Rough figures, taken from calculations and perturbed at random

Q: What does approximate HSE06 give for a hydrogen interstitial complexed with a hydrogen interstitial in HfSiO4 (hafnium silicate) (I4_1/amd)?
A: The binding energy for H_{i}• + H_{i}• -> (H_{i}–H_{i})•• (positive means attraction) is -0.38 eV.

Task: estimate the approximate HSE06 result for As on Si's site next to vanadium (V, which isn't a vacancy) on Si's site in 4H-SiC (P63mc).
Answer: binding energy for EF = Ev + Eg/2 (positive means attraction) 0.25 eV

Q: What does approximate HSE06 give for calcium replacing aluminum complexed with zirconium replacing aluminum in alpha-alumina?
A: The (-/2-) charge transition level above the VBM is 7.47 eV.

Task: estimate the approximate HSE06 result for hafnium replacing yttrium complexed with zirconium replacing yttrium in cubic yttrium oxide.
Answer: binding energy for neutral pair from neutral constituents (positive means attraction) 0.47 eV